The following values are all machine-learning estimates of the named functional's results, rather than calculations or measurements. Some random noise has been added.

Next is an interface between La (fcc) and Si(001) containing the Pd_i defect (remark: an idealized interface), where surrogate r2SCAN puts the solute segregation energy (energy with the dopant at its preferred interface site less that with it in the semiconductor) at -1.7 eV.
Applied to a film of Pt3Sn(111) on V-ended VB2(0001) (aluminium diboride structure) with 6.0e14 atoms/cm² of S at the interface (remark: this method has passed no lab check, and failed one on pairs that react), surrogate r2SCAN+rVV10 gives the work of separation (relaxed separated slabs minus the joined interface, per unit area, with the impurity on its preferred side) as 1.4 J/m².
The predicted interface segregation energy for the TiIr3/Si(001) interface with interstitial Pt (remark: an idealized interface), using surrogate r2SCAN, is -1.7 eV.
This section concerns one Re atom in place of a host Ge atom and interstitial Zr in adjacent positions in the SiGe lattice, whose neutral-state binding energy in surrogate HSE06 is about 2.1 eV.
Surrogate HSE06 puts the neutral complex binding energy for a single C atom replacing Si adjacent to F substituting for Si in SiGe at 0.20 eV.
Question: For Cu occupying one Si site and the Mg_Si substitutional defect side by side in Si, what is the binding energy (cost of moving the two defects far apart, all species neutral) in surrogate HSE06? Answer: about 1.1 eV.
The table lists the surrogate HSE06 neutral binding energy (referenced to the two isolated neutral defects, positive if pairing is favoured) for an extra Nb atom between lattice sites next to substitutional Zn on the C site in diamond as 6.93 eV.
Within surrogate r2SCAN, the solute segregation energy (energy with the dopant at its preferred interface site less that with it in the semiconductor) for an interstitial Mn atom located at the Si(111)/YGe boundary (remark: an idealized interface) comes to about -1.5 eV.
The surrogate HSE06 functional places the neutral-state binding energy for an extra S atom between lattice sites paired with a single Mn atom replacing Si at nearest-neighbour distance in SiGe, ordered as zinc blende (the real alloy is random) at 1.67 eV.
For a system consisting of the Sr(001)/LaScO3(100) (orthorhombic perovskite structure) stack with an amount of Cr equivalent to 2.12 ML between the layers (remark: not checked against measurements), the surrogate r2SCAN relaxed film-substrate work of separation is 1.45 J/m².
When the Ni(111)/HfO2(001) (baddeleyite structure) stack with 0.40 ML of B between the layers (remark: not checked against measurements) is treated with surrogate r2SCAN, the relaxed separation energy per unit area is 1.51 J/m2.
For the Ir(001)/NaF(001) (rock salt structure) boundary decorated with 9.6e14 atoms/cm² of H (remark: this method failed a lab check: a work of adhesion's change between two substrates), the relaxed separation work expected from surrogate r2SCAN+rVV10 is 0.45 J/m2.
With the surrogate HSE06 functional, the neutral-pair binding energy for one Cl atom in an interstitial position immediately neighbouring the Se_O substitutional defect in MgO (Fm-3m) works out to about 0.6 eV.
